Estimates, from a fitted model

For each compound: ML-estimated average atomic volume [Å^3]; ML-estimated ΔH_f [eV/atom]; ML-estimated shear modulus [gigapascals]
Li$_3$LaAs$_{1.8}$P$_{0.2}$, 19.1, -1.11, 41.9
barium rhenium nickel oxide (Ba$_4$Re$_2$NiO$_{12}$), 13.6, -2.47, 54
Eu$_{3.83}$Sc$_{0.17}$Br$_6$O (P6$_3$mc), 28, -2.57, 14.9
Ti3Tl2Br9, 30, -1.31, 8.4
MgGa4Te7, 31, -0.59, 16.6
KBMg$_2$O$_3$F$_2$, 13.0, -3.14, 33.6
H$_4$Zn$_3$Si$_2$O$_9$, 11.3, -2.03, 25.6
Nb-W compound Nb$_{0.95}$W$_{0.05}$, 18.0, -0.02, 37.1